Calculated results with some random noise added

Crystal	Space group	Case	Theory	Remark	Result
wurtzite AlN	P63mc	complex of a scandium atom occupying an aluminum site and a hydrogen interstitial	approximate HSE06	-	binding energy for E_F pinned at the conduction band's bottom 0.46 eV
Hf0.5Zr0.5O2 in hafnia's polar orthorhombic form, with Hf and Zr in alternate (001) planes	-	N_O-Ta_Hf complex	approximate HSE06	-	binding energy for all-neutral constituents 3.98 eV
wurtzite GaN	-	B at a Ga site next to an extra, interstitial Be atom	approximate HSE06	-	binding energy (positive if they attract) (B_Ga(0) + Be_i(+2) + 2 e⁻ → B_Ga–Be_i(0)) 1.31 eV
4H-SiC	P63mc	substitutional P on the Si sublattice paired with a H atom at an interstitial site	approximate HSE06	-	thermodynamic +2/0 level above the valence band 1.68 eV
Ga2O3	-	N substituting O and migrating via a O vacancy in charge state -1, β-phase	approximate r2SCAN	-	kinetic barrier to long-range diffusion (along [0 1 0]) 3.67 eV
InGaZnO4	P2/m	W-on-In substitution and the Ga_Zn substitutional defect side by side, an ordered alloy	approximate HSE06	Ga_Zn–W_In(+4) may not be converged; W_In(+3) may not be converged	binding energy (positive if they attract) (Ga_Zn(+1) + W_In(+3) → Ga_Zn–W_In(+4)) -1.04 eV
Cu2O	Pn-3m	substitutional N on the O sublattice paired with N replacing an O atom	approximate HSE06	-	binding energy of the +1 complex 0.24 eV
SiGe, ordered as zinc blende (the real alloy is random)	-	first-neighbour pair formed by a single Sb atom replacing Si and the P-on-Ge substitution	approximate HSE06	P_Ge–Sb_Si(+2) can rearrange into a lower defect	charge-conserving binding energy for P_Ge(+1) + Sb_Si(+1) → P_Ge–Sb_Si(+2) -1.24 eV
Si	Fd-3m	Al migration by the vacancy mechanism, diamond-cubic, on Si's site, paired with a vacancy of Si, charge 0, unpaired electrons: 1	approximate r2SCAN	-	migration barrier (in all three dimensions) 1.82 eV
hexagonal La2O3	P-3m1	Zr substituting for La in the first coordination shell of an extra H atom between lattice sites	approximate HSE06	-	charge-conserving binding energy for Zr_La(-1) + H_i(-1) → Zr_La–H_i(-2) 0.48 eV
hexagonal BN	-	complex of a vacancy on the B sublattice and Mg on the B sublattice at nearest-neighbour separation	approximate HSE06	Mg_B–v_B(0) can rearrange into a lower defect; Mg_B–v_B(0) has rearranged away from the named sites; Mg_B–v_B(-1) has rearranged away from the named sites; Mg_B–v_B can rearrange into a lower defect	0/-1 level, VBM-referenced 2.36 eV
θ-Al2O3	-	F occupying one O site adjacent to a single Al vacancy	approximate HSE06	-	energy of the 0/-1 transition below the conduction band bottom 5.41 eV
rutile TiO2	-	Co(i)(+3)	approximate r2SCAN	1 of the search's elastic bands or relaxations gave no result, which could hide a lower path; The test that the top is a first-order saddle didn't settle; At the highest saddle the closed shell isn't the lowest electronic state; If the spin changes on the way, to 2 unpaired electrons, the barrier in r2SCAN could be as low as 1.09 eV; If the spin changes on the way, to 2 unpaired electrons, the barrier in HSE06 could be as low as 0.88 eV; If the spin changes on the way, to 4 unpaired electrons, the barrier in r2SCAN in the smaller cell could be as low as 1.37 eV	kinetic barrier to long-range diffusion (along [0 0 1]) 2.67 eV
monoclinic HfO2	-	nearest-neighbour configuration of Sr substituting for Hf and the Lu_Hf substitutional defect	approximate HSE06	the host may rearrange around Lu_Hf–Sr_Hf(0); the host may rearrange around Sr_Hf(+1)	binding energy associated with Lu_Hf(-1) + Sr_Hf(+1) → Lu_Hf–Sr_Hf(0) 0.64 eV
cubic Sc2O3	Ia-3	silicon in place of one scandium atom beside nitrogen substituting for oxygen	approximate HSE06	-	binding energy (attraction positive) for N_O(-1) + Si_Sc(+1) → N_O–Si_Sc(0) 0.57 eV
diamond	-	substitutional Ge on the C sublattice paired with a Ge_C substitution	approximate HSE06	-	defect-pair binding energy for Ge_C(0) + Ge_C(0) + h⁺ → Ge_C–Ge_C(+1) -1.66 eV
rhombohedral LaAlO3	-	N_O-V_O pair	approximate HSE06	-	energy released by the reaction N_O(+1) + v_O(+2) → N_O–v_O(+3) 0.26 eV
cubic GaAs	-	As occupying one Ga site immediately neighbouring substitutional Mg on the Ga site	approximate HSE06	-	binding energy (positive if they attract) (between neutral defects) 1.46 eV
ZnO	-	B_i in the +3 charge state, wurtzite	approximate r2SCAN	-	kinetic barrier to long-range diffusion (within the (0 0 1) plane) 1.17 eV
α-quartz SiO2	P3221	Al on the Si site	approximate HSE06	-	energy of the +1/0 transition above the valence band top 0.03 eV
Y3Al5O12	-	mobile interstitial As, q = -1, garnet	approximate HSE06	In r2SCAN a form with the displaced host atom further from the guest, or the host further rearranged, lies up to 0.4 eV below the lowest compact form; The lowest form's or the saddle's largest moves, in the smaller cell and then in HSE06, add up to over 0.8 Å, so HSE06's value is less sure	long-range migration barrier (in all three dimensions) 0.57 eV
HfSiO4	I41/amd	Al on Si's site next to N on O's site	approximate HSE06	Al_Si–N_O(+6) has rearranged away from the named sites; Al_Si–N_O(+6) may not be converged; Al_Si–N_O(+4) has rearranged away from the named sites	+6/+4 level, VBM-referenced 1.28 eV
WSe2	P63/mmc	migration of interstitial F, bulk 2H, charge -1	approximate HSE06	r2SCAN's barrier changed by -0.10 eV from the smaller supercell to the larger, so it may not be converged in the cell's size	activation energy for migration (within the (0 0 1) plane) 1.75 eV
bulk 2H-MoS2	-	Se substituting for S in the first coordination shell of substitutional Cl on the S site	approximate HSE06	-	energy lowering upon pairing, Cl_S(+1) + Se_S(0) → Cl_S–Se_S(+1) -0.05 eV